These calculated values have been blurred a little, so none is exact.

For a system consisting of substitutional Sb on the As site at the In₀.₅Al₀.₅As/In₀.₅Ga₀.₅As(001) interface (1.44·10¹⁴ at./cm²), the approximate r2SCAN relative energy ΔE (substituting for As in In₀.₅Ga₀.₅As atomic layer 7, main interface site = 0) is -0.04 eV.
In the approximate r2SCAN description of substitutional Se on the P site at the In₀.₅Al₀.₅P/In₀.₅Ga₀.₅P(001) interface (1.55·10¹⁴ at./cm²), the dopant energy on the P sublattice deep inside In₀.₅Ga₀.₅P, relative to the primary interface site is -0.07 eV.
At the approximate HSE06 level, the total energy with the impurity replacing In in the first atomic layer of InP minus that with it at the main interface site for Ga- or In-site Cd at the In₀.₅Ga₀.₅As-on-InP(001) interface (1.43·10¹⁴ at./cm²) is 0.06 eV.
Applied to Bi in place of As or P at the interface of In0.5Ga0.5As on InP(001) (1.43×10¹⁴ per cm²), approximate r2SCAN gives the total energy with the impurity replacing As in the first atomic layer of In₀.₅Ga₀.₅As minus that with it at the main interface site as about -0.02 eV.
For reference, the approximate HSE06 energy change on moving the impurity from the main interface site to a substitutional site in the silicon interior for Se_Ge or Se_Si at the Ge/Si(110) interface (1.59·10¹⁴ at./cm²) is 0.18 eV.
In this work, the dopant energy on the Al sublattice deep inside AlN, relative to the primary interface site for Mg in place of Al or Ga at the interface of AlN on GaN(0001) (2.85×10¹⁴ per cm²) at the approximate HSE06 level is about 0.2 eV.
In the approximate HSE06 description of Zn incorporated on Ge or Si sites at the boundary between the Si₀.₅Ge₀.₅ layer and the underlying Si(111) (1.95·10¹⁴ at./cm²) (remark: the alloy is an ordered stand-in), the total energy with the impurity replacing Si in the first atomic layer of Si₀.₅Ge₀.₅ minus that with it at the main interface site is about -0.01 eV.
Q: What is the approximate HSE06 relative energy for P-site substitution in the fourth InP atomic layer (main interface site = 0) for As- or P-site Sb at the In₀.₅Al₀.₅As-on-InP(001) interface (1.43·10¹⁴ at./cm²)? A: about 0.0 eV.
Within approximate r2SCAN, the energy change on moving the impurity from the main interface site to the As site in the second atomic layer of GaAs for substitutional N on the As site at the Al₀.₂₅Ga₀.₇₅As/GaAs(001) interface (1.56·10¹⁴ at./cm²) comes to about 0.36 eV.
Here the energy of an interstitial at the interface relative to the main interface site for the Cl interstitial at the interface between Ge and the Si(001) substrate (1.69·10¹⁴ at./cm²) (remark: another sort of site lies lower) is given by approximate r2SCAN as 0.0 eV.
We consider S in place of N at the interface of AlN on GaN(0001) (2.85×10¹⁴ per cm²), for which the approximate HSE06 dopant energy on the N sublattice deep inside AlN, relative to the primary interface site is about 0.52 eV.
Note on substitutional Zn on the Ge site at the GaAs/Ge(110) interface (1.46·10¹⁴ at./cm²): total energy with the impurity replacing Ge in the first atomic layer of Ge minus that with it at the main interface site with approximate HSE06 is 0.00 eV.
For Ga- or In-site Sn at the In₀.₅Ga₀.₅P-on-GaAs(001) interface (1.56·10¹⁴ at./cm²), approximate r2SCAN gives the relative energy for Ga-site substitution in the fourth GaAs atomic layer (main interface site = 0) as 0.01 eV.
System: substitutional S on the Ge site at the GaAs/Ge(110) interface (1.46·10¹⁴ at./cm²) (remark: another sort of site lies lower); functional: approximate r2SCAN; site energy when replacing a host atom in the second germanium atomic layer, with the main interface site taken as zero: about 0.4 eV.
